These calculated values have been blurred a little, so none is exact

approximate r²SCAN run on Pt, migration of the fluorine interstitial finished: migration barrier (in all three dimensions) = 0.88 eV
approximate r²SCAN run on zinc selenide (ZnSe), diffusion of zinc-site copper via zinc vacancies, 2- charge state, unpaired electrons: 1 finished: migration barrier (in all three dimensions) = 1.41 eV
approximate HSE06 run on C (space group Fd-3m), Bi migration by the vacancy mechanism, diamond-cubic, on C's site, paired with a vacancy of C, charge -1 (remark: r2SCAN's barrier changed by -0.99 eV from the smaller supercell to the larger, so it may not be converged in the cell's size) finished: migration barrier (in all three dimensions) = 11.36 eV
approximate r²SCAN run on bixbyite In2O3, diffusion of oxygen-site nitrogen via oxygen vacancies, 1+ charge state finished: migration barrier (in all three dimensions) = 2.17 eV
approximate HSE06 run on hexagonal BN, migration of the sulfur interstitial, neutral charge state finished: migration barrier (within the (0 0 1) plane) = 0.35 eV
approximate HSE06 run on β-Ga2O3, diffusion of gallium-site yttrium via gallium vacancies, 3- charge state (remark: r2SCAN's barrier changed by +0.34 eV from the smaller supercell to the larger, so it may not be converged in the cell's size; In r2SCAN a form with the empty site further from the guest, or the host further rearranged, lies up to 0.2 eV below the lowest compact form) finished: migration barrier (along [0 1 0]) = 1.8 eV
approximate HSE06 run on monoclinic HfO2, migration of the sulfur interstitial, 2- charge state (remark: r2SCAN's barrier changed by +0.62 eV from the smaller supercell to the larger, so it may not be converged in the cell's size; The r2SCAN search in 240 sites also met a path whose top is at only about 1.2 eV) finished: migration barrier (within the (1 0 0) plane) = 1.73 eV
approximate r²SCAN run on Al2O3 (space group R-3c), Pd migration by the interstitial mechanism, corundum, charge +2, unpaired electrons: 2 (remark: If the spin changes on the way, to 0 unpaired electrons, the barrier in r2SCAN could be as low as 2.42 eV; If the spin changes on the way, to 0 unpaired electrons, the barrier in HSE06 could be as low as 2.41 eV) finished: migration barrier (in all three dimensions) = 3.19 eV
approximate r²SCAN run on α-quartz GeO2, migration of the argon interstitial, neutral charge state finished: migration barrier (along [0 0 1]) = 0.22 eV
approximate r²SCAN run on Cu (space group Fm-3m), O migration by the interstitial mechanism, fcc finished: migration barrier (in all three dimensions) = 0.74 eV
approximate r²SCAN run on ordered zinc-blende Si0.5Ge0.5, migration of the zinc interstitial, neutral charge state finished: migration barrier (in all three dimensions) = 0.99 eV
approximate HSE06 run on gallium arsenide (GaAs), diffusion of gallium-site beryllium via gallium vacancies, 4- charge state (remark: The guest and the vacancy have formal charges of one sign, so they may repel, and be kept together only by the definition) finished: migration barrier (in all three dimensions) = 2.17 eV
approximate r²SCAN run on zinc telluride (ZnTe), migration of the antimony interstitial, 1+ charge state finished: migration barrier (in all three dimensions) = 0.89 eV
approximate r²SCAN run on Rh (space group Fm-3m), B migration by the interstitial mechanism, fcc finished: migration barrier (in all three dimensions) = 2.5 eV
approximate r²SCAN run on zircon-type ZrSiO4, migration of the indium interstitial, 3+ charge state finished: migration barrier (along [0 0 1]) = 0.12 eV
approximate r²SCAN run on ZrO2 (space group P21/c), Ni migration by the interstitial mechanism, monoclinic, charge 0 finished: migration barrier (within the (1 0 0) plane) = 1.77 eV